Formula & Space group & Theory & Result \\
\hline
monoclinic Zn$_2$P$_2$O$_7$ (zinc pyrophosphate) & C2/m, #12 & ML-HSE06 & optical dielectric constant 2.93 \\
triclinic Cu$_2$Hg$_3$Rh$_2$S$_2$I$_6$ & P$\bar{1}$, #2 & ML-r²SCAN & high-frequency dielectric constant ε$_∞$ (r2SCAN) 9.4 \\
tetragonal LiFeO & I4/mmm, #139 & ML-r²SCAN & optical dielectric constant 6.63 \\
Ba2Cu3O4Cl2 & I4/mmm & ML-HSE06 & optical dielectric constant 3.81 \\
cubic Sr$_2$CaSeF$_3$ & Pn$\bar{3}$, #201 & ML-HSE06 & optical dielectric constant 3.80 \\
monoclinic Tm$_2$SnGe$_3$O$_{11}$ & P2$_1$/c, #14 & ML-r²SCAN & optical dielectric constant 3.48 \\
triclinic Ba$_3$PbZrS$_6$ & P$\bar{1}$, #2 & ML-r²SCAN & optical dielectric constant 6.42 \\
orthorhombic Sc$_3$GaN$_4$ & Pmn2$_1$, #31 & ML-r²SCAN & optical dielectric constant 6.37 \\
MnCo6Si2S8F7 & Pnma & ML-HSE06 & optical dielectric constant 4.91 \\
monoclinic Hg$_2$CdGeSe$_4$ & P2$_1$, #4 & ML-HSE06 & optical dielectric constant 7.84 \\
tetragonal K$_2$O (potassium oxide) & P4$_2$/mnm, #136 & ML-r²SCAN & high-frequency dielectric constant ε$_∞$ (r2SCAN) 2.97 \\
monoclinic As$_2$TeS$_2$ & Cc, #9 & ML-r2SCAN and r2SCAN+rVV10 & optical dielectric constant 9.9 \\
monoclinic MgYO$_4$ & P2/c, #13 & ML-HSE06 & optical dielectric constant 3.40 \\
triclinic MgNb$_6$O$_{16}$ & P1, #1 & ML-r²SCAN & high-frequency dielectric constant ε$_∞$ (r2SCAN) 5.39 \\
monoclinic Hf$_2$Zn$_2$Ga$_2$O$_9$ & Cc, #9 & ML-r²SCAN & optical dielectric constant 4.05 \\
rhombohedral Pb$_2$GaNbO$_6$ & R3, #146 & ML-HSE06 & optical dielectric constant 5.47 \\
Mg6Te5S & P2/c & ML-HSE06 & optical dielectric constant 7.24 \\
orthorhombic NaMg$_2$GaTe$_4$ & Pmn2$_1$, #31 & ML-r2SCAN and r2SCAN+rVV10 & optical dielectric constant 5.42 \\
rhombohedral Te$_2$PbWSe & R3, #146 & ML-r²SCAN & high-frequency dielectric constant ε$_∞$ (r2SCAN) 17.3 \\
orthorhombic ZnGaRhO$_4$ & Imma, #74 & ML-HSE06 & optical dielectric constant 4.57 \\
tetragonal SrGa$_2$Al$_2$O$_7$ & I4/mmm, #139 & ML-r2SCAN and HSE06 & optical dielectric constant 3.37 \\
tetragonal Ba$_2$KNb$_3$O$_{10}$ & I$\bar{4}$m2, #119 & ML-r²SCAN & high-frequency dielectric constant ε$_∞$ (r2SCAN) 4.59 \\
PbGa4O7 & C2/c & ML-r²SCAN & high-frequency dielectric constant ε$_∞$ (r2SCAN) 3.60 \\
triclinic La$_4$Ga$_2$SiO$_{11}$ & P1, #1 & ML-HSE06 & optical dielectric constant 3.68 \\
orthorhombic InY$_2$O$_4$ & Pnma, #62 & ML-r2SCAN+U and HSE06 & optical dielectric constant 4.36 \\
monoclinic TlAlSiO$_4$ & P2$_1$/c, #14 & ML-r²SCAN & optical dielectric constant 3.11 \\
monoclinic Mg$_3$TeSe$_2$ & Cc, #9 & ML-r²SCAN & high-frequency dielectric constant ε$_∞$ (r2SCAN) 4.56 \\
orthorhombic BaAuSeF & Cmme, #67 & ML-r²SCAN & optical dielectric constant 5.42 \\
cubic TiTe$_3$O$_8$ (titanium tellurite) & Ia$\bar{3}$, #206 & ML-HSE06, on the structure from r2SCAN+rVV10 & optical dielectric constant ε$_∞$ calculated with HSE06 4.91 \\
monoclinic Sc$_2$TeO$_6$ (scandium tellurate) & P2$_1$/c, #14 & ML-r²SCAN & optical dielectric constant 3.99 \\
hexagonal Ba$_2$Sn$_3$O$_8$ & P6$_3$mc, #186 & ML-r2SCAN and HSE06 & optical dielectric constant 3.37 \\
tetragonal ZnSiN$_2$ (zinc silicon nitride) & I$\bar{4}$2d, #122 & ML-r²SCAN & high-frequency dielectric constant ε$_∞$ (r2SCAN) 4.83 \\